Estimated by a model fitted to DFT

wurtzite BeO (space group P63mc), nearest-neighbour configuration of an empty Be lattice site and one Cl atom in an interstitial position
functional: surrogate HSE06
stabilization energy of the pair in v_Be(-1) + Cl_i(+1) → v_Be–Cl_i(0): 3.73 eV

rutile SnO2 (space group P42/mnm), complex of the Ca-on-Sn substitution and P occupying one Sn site at nearest-neighbour separation
functional: ML-HSE06
fixed-charge binding energy for Ca_Sn(-2) + P_Sn(+1) → Ca_Sn–P_Sn(-1): 1.37 eV

monoclinic HfO2, nearest-neighbor pair of a Li atom at an interstitial site and As at an O site
functional: ML-predicted HSE06
remark: shallow levels aren't counted
0/-2 thermodynamic level below the CBM: 0.19 eV

silicon, Sb at a site normally held by Si next to one Li atom in an interstitial position
functional: ML-predicted HSE06
binding energy in the neutral charge state: -0.1 eV